Estimated by a model fitted to DFT

At the surrogate r2SCAN+rVV10 level, P63/mmc InGaO3(0001) on R3m BaTiO3(11-20) shows an interfacial work of separation of 1.44 J/m².